Estimates for ideal, clean interfaces

ZrTe(101̄1) on TiAl₃(112) was studied in surrogate r2SCAN+rVV10, where its interfacial work of separation equals 2.48 J/m2.

Within surrogate r2SCAN+rVV10, Pm-3m TiTc(100) on Pnma Ca2Si(100) (remark: this method failed a lab check: work of separation) is found to have an interfacial work of separation of 2.16 J/m2.

TaO₂(100) on Sr₄As₂O(001) was studied in surrogate r2SCAN+rVV10 (remark: this method failed a lab check: work of separation), where its interfacial work of separation equals 1.1 J/m2.

C2/m TiO(001) on Pm-3m TiRu(100) was studied in surrogate r2SCAN+rVV10, where its interfacial work of separation equals 3.31 J/m2.